Machine-learning estimates, not calculations

ML-estimated HSE06 predicts that the nearest-neighbour pair of Al occupying one C site and the H_Si substitutional defect in 4H-SiC (P63mc) (remark: shallow levels aren't counted) has a depth of the -2/-3 level below the CBM of 0.23 eV.

estimated HSE06 gives the nearest-neighbour pair of one C atom in place of a host Ga atom and a single Cl interstitial in wurtzite GaN (remark: shallow levels aren't counted) an energy of the +2/+1 transition below the conduction band bottom of 1.54 eV.